Formula; Symmetry; Functional; Inverse volume compressibility [GPa]
LaCdAl; C2/m; ML-r²SCAN; 58